# Values estimated by a neural network for real and hypothetical materials (not calculations)

BaCoRuO5 (space group C2/c) | ML-r2SCAN+U (remark: without LO-TO splitting) | ω<sub>max</sub>(Γ) 762 cm⁻¹
TiSmO<sub>3</sub>I (space group C2/m, no. 12) | ML-HSE06 (remark: without LO-TO splitting) | ω<sub>max</sub>(Γ) 773 cm⁻¹
Ir<sub>3</sub>Ho<sub>2</sub>Nd<sub>2</sub> (space group R-3m, no. 166) | ML-r2SCAN (remark: without LO-TO splitting) | ω<sub>max</sub>(Γ) 163 cm⁻¹
Co<sub>7</sub>B<sub>3</sub> (space group P6<sub>3</sub>mc, no. 186) | ML-r2SCAN (remark: without LO-TO splitting) | ω<sub>max</sub>(Γ) 636 cm⁻¹
TiPtO<sub>3</sub> (space group R-3, no. 148) | ML-r2SCANh (remark: without LO-TO splitting) | ω<sub>max</sub>(Γ) 700 cm⁻¹
CoSnTe (space group P2<sub>1</sub>/c, no. 14) | ML-r2SCAN (remark: without LO-TO splitting) | ω<sub>max</sub>(Γ) 258 cm⁻¹
MgCoRhO4 (space group Imma) | ML-r2SCAN (remark: without LO-TO splitting) | ω<sub>max</sub>(Γ) 655 cm⁻¹
RhInCuSe<sub>4</sub> (space group I-4, no. 82) | ML-r2SCAN (remark: without LO-TO splitting) | ω<sub>max</sub>(Γ) 241 cm⁻¹
Ca3CuRhO6 (space group C2/c) | ML-PBEsol+U (remark: without LO-TO splitting) | ω<sub>max</sub>(Γ) 638 cm⁻¹
Cs<sub>3</sub>OI (space group P6<sub>3</sub>/mmc, no. 194) | ML-r2SCAN+rVV10 (remark: without LO-TO splitting) | ω<sub>max</sub>(Γ) 291 cm⁻¹
CdLaF<sub>5</sub> (space group C2/c, no. 15) | ML-r2SCAN (remark: without LO-TO splitting) | ω<sub>max</sub>(Γ) 478 cm⁻¹
UMgCa<sub>2</sub>S<sub>6</sub> (space group P2<sub>1</sub>/c, no. 14) | ML-r2SCAN (remark: without LO-TO splitting) | ω<sub>max</sub>(Γ) 386 cm⁻¹
In<sub>2</sub>PbO<sub>4</sub> (space group Fd-3m, no. 227) | ML-r2SCAN (remark: without LO-TO splitting) | ω<sub>max</sub>(Γ) 583 cm⁻¹
SrTe<sub>2</sub>MoO<sub>6</sub> (space group P2<sub>1</sub>/c, no. 14) | ML-r2SCAN+U (remark: without LO-TO splitting) | ω<sub>max</sub>(Γ) 771 cm⁻¹
SnNiZnF<sub>6</sub> (space group P-31c, no. 163) | ML-r2SCAN+U (remark: without LO-TO splitting) | ω<sub>max</sub>(Γ) 453 cm⁻¹
CrBeY<sub>3</sub>S<sub>7</sub> (space group P6<sub>3</sub>, no. 173) | ML-r2SCAN (remark: without LO-TO splitting) | ω<sub>max</sub>(Γ) 544 cm⁻¹
ZnBaBr<sub>4</sub> (space group Pnna, no. 52) | ML-r2SCAN+rVV10 (remark: without LO-TO splitting) | ω<sub>max</sub>(Γ) 224 cm⁻¹
SnMnCu<sub>2</sub>O<sub>4</sub> (space group C2/m, no. 12) | ML-PBEsol+U (remark: without LO-TO splitting) | ω<sub>max</sub>(Γ) 656 cm⁻¹
AuMoS<sub>2</sub>O<sub>8</sub> (space group C2/m, no. 12) | ML-r2SCAN+U (remark: without LO-TO splitting) | ω<sub>max</sub>(Γ) 1297 cm⁻¹
Co<sub>2</sub>MnFe<sub>3</sub>P<sub>6</sub>O<sub>24</sub> (space group R3, no. 146) | ML-r2SCAN+U (remark: without LO-TO splitting) | ω<sub>max</sub>(Γ) 1178 cm⁻¹
LaInO<sub>3</sub> (space group Pnma, no. 62) | ML-PBEsol (remark: without LO-TO splitting) | ω<sub>max</sub>(Γ) 614 cm⁻¹
NdAg3Fe4O12 (space group Im-3) | ML-r2SCAN+U (remark: without LO-TO splitting) | ω<sub>max</sub>(Γ) 580 cm⁻¹
Fe3(BO3)2 (space group P21212) | ML-r2SCAN+U (remark: without LO-TO splitting) | ω<sub>max</sub>(Γ) 1301 cm⁻¹
BiPb<sub>2</sub>O<sub>6</sub>Sb (space group Cmcm, no. 63) | ML-r2SCAN (remark: without LO-TO splitting) | ω<sub>max</sub>(Γ) 735 cm⁻¹
Ga<sub>2</sub>Mg<sub>2</sub>Se<sub>5</sub> (space group P-3m1, no. 164) | ML-r2SCAN (remark: without LO-TO splitting) | ω<sub>max</sub>(Γ) 345 cm⁻¹
BaGeAs<sub>2</sub>O<sub>8</sub> (space group C2/m, no. 12) | ML-HSE06 (remark: without LO-TO splitting) | ω<sub>max</sub>(Γ) 980 cm⁻¹
Cr<sub>4</sub>H<sub>8</sub>Br<sub>3</sub>Cl<sub>21</sub> (space group P2<sub>1</sub>, no. 4) | ML-r2SCAN+U (remark: without LO-TO splitting) | ω<sub>max</sub>(Γ) 2361 cm⁻¹
ullmannite-type IrBiS | ML-r2SCAN (remark: without LO-TO splitting) | ω<sub>max</sub>(Γ) 329 cm⁻¹
Mn2HfS4 (space group C2/m) | ML-r2SCAN+rVV10 (remark: without LO-TO splitting) | ω<sub>max</sub>(Γ) 350 cm⁻¹
Li<sub>6</sub>Ca<sub>7</sub>P<sub>2</sub>Pb<sub>3</sub>F<sub>26</sub> (space group Imma, no. 74) | ML-r2SCAN (remark: without LO-TO splitting) | ω<sub>max</sub>(Γ) 623 cm⁻¹
In<sub>2</sub>SiO<sub>5</sub> (space group P1, no. 1) | ML-HSE06 (remark: without LO-TO splitting) | ω<sub>max</sub>(Γ) 999 cm⁻¹
GaZr<sub>4</sub>N<sub>3</sub> (space group P6<sub>3</sub>/mmc, no. 194) | ML-r2SCAN (remark: without LO-TO splitting) | ω<sub>max</sub>(Γ) 541 cm⁻¹